Surrogate-model predictions

1. HfO2 [Pca21], interstitial Cu next to interstitial Li: surrogate HSE06 (remark: shallow levels aren't counted) position of the 0/-2 level above the VBM 5.52 eV